ML estimates for materials that may not exist

Compound; Symmetry; Case; Theory; Remark; Result
YRh3Cu9; P-31m; -; ML-DFT-r2SCAN; -; formation energy -0.1 eV atom⁻¹
NdOBr(001)/Ca3AsN(100) stack; -; -; ML-r²SCAN+rVV10 with HSE06 band edges; 4f levels left out; valence band lineup (film measured from the substrate) -4.9 eV
Hf2Au/c-BN(001) contact; -; -; ML-DFT-r2SCAN; -; interfacial energy σ 2.2 J/m^2
Bi3La6O14 (bismuth lanthanum oxide); P1, no. 1; -; ML-DFT-r2SCAN; -; effective mass of electrons 8 m₀
hexagonal BN(0001)/Ga2Se3(010) stack, coincidence cell 2; -; -; ML-r²SCAN+rVV10 with HSE06 band edges; -; valence band lineup (film measured from the substrate) -1.0 eV
Fm-3m Ag(111) on Pnma CaZrO3(001); -; -; ML-r²SCAN+rVV10 with HSE06 band edges; this method failed a lab check; n-type Schottky barrier 2.0 eV
Ba3Ca3Sb2N2; P6_3/mmc, no. 194; Pr(Ca); ML-DFT-HSE06; "further charges may be stable; 4f levels left out"; E(+/0) - E_VBM 1.3 eV
Sc2VPt6; I41/amd; -; ML-DFT-r2SCAN; -; shear modulus G 87 GPa
TiNi2Ga on Si(110); -; -; ML-DFT-r2SCAN; -; interfacial energy σ 0.3 J/m^2
Ca5Mg; C2/m; (112) surface; ML-DFT-r2SCAN; -; work function 3.0 eV
Mo3Si/4H-SiC(0001) contact; -; -; ML-DFT-r2SCAN; -; interfacial energy σ 2.2 J/m^2
Ca2Cu2Al intermetallic; Amm2, no. 38; -; ML-DFT-r2SCAN; -; unscreened plasma frequency 4.4 eV